Estimates, from a fitted model

Columns: ML-estimated bulk modulus [GPa]; ML-estimated highest phonon frequency ω_max [cm^-1]; ML-estimated enthalpy of formation [eV/atom]; ML-estimated volume per atom [Å³ per atom]
TiCu3: 138 278 -0.08 12.82
AsS2F: 12.7 532 -0.69 22.1
KZn2Tl3O7: 97 610 -1.18 14.58
Ga0.03C0.97I: 12.7 1401 0.34 26.7
Eu0.88Sr0.12Fe2As2: 46.5 272 -0.67 18.82
Ba2Nb7S18: 54 436 -1.29 21.5
Fe1.39Mg0.61SiO4: 137 984 -2.52 10.58
La3Co4NiGe6: 109 284 -0.66 17.68
Ni2MgO4: 172 634 -1.67 9.92
CdP: 66 337 -0.17 21.5
PdRu2O6: 219 738 -0.94 10.77
LiSc0.99Cr0.01SiO4: 129 984 -3.33 10.65
P2Ga: 71 443 -0.36 18.94
Ta2Si: 221 422 -0.54 16.02
TiNiP: 180 428 -1.07 12.48
Mn6Pd16Si7: 152 308 -0.59 14.34
Ir0.06Os0.94: 403 227 -0.01 14.05
orthorhombic Ni0.97Gd0.03P [#62]: 162 429 -0.54 12.69
IrMn2: 167 276 -0.26 13.51
ScEuSi4P7: 70 533 -0.68 19.84
orthorhombic MoW2O8 [#55]: 108 985 -2.11 14.21
Ba5La4S11: 51 296 -2.43 29.2
LaSmO3: 136 575 -3.78 15.78
Ni2Mo3C0.8N0.2: 323 589 -0.14 12.13